Approximate values from a learned model for materials that may not exist (not calculations)

According to ML-DFT (r2SCAN), NaMg3Ga8 (P3m1) has a resistivity times mean free path along worst axis of 17.2 ×10⁻¹⁶ Ω m². According to ML-DFT (r2SCAN), Zn4Cu (I4/m) has a resistivity times mean free path along worst axis of 8.4 ×10⁻¹⁶ Ω m². According to ML-DFT (r2SCAN), CrMnGaSe (P-3m1) has a resistivity times mean free path along worst axis of 161 ×10⁻¹⁶ Ω m². At the ML-DFT (r2SCAN) level, La6IrMn5 (Cmmm) shows a resistivity times mean free path along worst axis of 37.7 ×10⁻¹⁶ Ω m². At the ML-DFT (r2SCAN) level, Ba5Pt2Mg (I4/mcm) shows a resistivity times mean free path along worst axis of 45.6 ×10⁻¹⁶ Ω m². According to ML-DFT (r2SCAN), Ru5Ir3 (Pmm2) has a resistivity times mean free path along worst axis of 6.9 ×10⁻¹⁶ Ω m². At the ML-DFT (r2SCAN) level, CaAg5Sn2 (Immm) shows a resistivity times mean free path along worst axis of 18.1 ×10⁻¹⁶ Ω m². According to ML-DFT (r2SCAN), CrCo2As2 (P4/nmm) has a resistivity times mean free path along worst axis of 38.9 ×10⁻¹⁶ Ω m². According to ML-DFT (r2SCAN), ScTi8B18 (P6/mmm) has a resistivity times mean free path along worst axis of 19.9 ×10⁻¹⁶ Ω m². According to ML-DFT (r2SCAN), Nb3MnBa2B2 (P3m1) has a resistivity times mean free path along worst axis of 88 ×10⁻¹⁶ Ω m². At the ML-DFT (r2SCAN) level, Y12In4SbN (P6/mmm) shows a resistivity times mean free path along worst axis of 57 ×10⁻¹⁶ Ω m². According to ML-DFT (r2SCAN), Ca3Ti3Ga4Cu5Pt3 (R-3) has a resistivity times mean free path along worst axis of 56 ×10⁻¹⁶ Ω m². At the ML-r²SCAN+rVV10 level, ThNbGe2 (Pnma) shows a resistivity times mean free path along worst axis of 38.7 ×10⁻¹⁶ Ω m². At the ML-DFT (r2SCAN) level, Pt2AuMg2 (P4/mbm) shows a resistivity times mean free path along worst axis of 16.2 ×10⁻¹⁶ Ω m². According to ML-DFT (r2SCAN), BaLa2Ho3 (P4/mmm) has a resistivity times mean free path along worst axis of 61 ×10⁻¹⁶ Ω m². At the ML-DFT (r2SCAN) level, LaCoAlN (P4/nmm) shows a resistivity times mean free path along worst axis of 41.2 ×10⁻¹⁶ Ω m².